| Formula | Space group | System | Functional | Surface energy [J/m²] |
|---|---|---|---|---|
| Pt2PdHf | P21/m, #11 | (001)-oriented surface | ML-DFT (r2SCAN) | 1.84 |
| AsSe | Fm-3m, #225 | (111)-oriented surface | ML-r²SCAN+rVV10 | 0.25 |
| Cd2Co2Si3SnN8 | Pc, #7 | (010)-oriented surface | ML-r²SCAN+rVV10 | 1.74 |
| SbRh2P6 | C2/m, #12 | (010)-oriented surface | ML-DFT (r2SCAN) | 1.15 |
| Al7Y12As | I4/mcm, #140 | (110)-oriented surface | ML-DFT (r2SCAN) | 1.22 |
| CuCo4La | P-6m2, #187 | (11-21)-oriented surface | ML-DFT (r2SCAN) | 1.59 |
| SiO | Pnma, #62 | (301)-oriented surface | ML-DFT (r2SCAN) | 0.45 |
| GaCd2AgTe4 | Cm, #8 | (11-1)-oriented surface | ML-DFT (r2SCAN) | 0.24 |